1. Sn$_2$Al$_2$Se$_7$ (11$\bar{2}$) in C2/c: ML-DFT-r2SCAN valence band maximum below the vacuum level 6.02 eV
2. AlLa$_4$LiO$_8$ (131) in Cmmm: ML-DFT-r2SCAN valence band maximum below the vacuum level 5.60 eV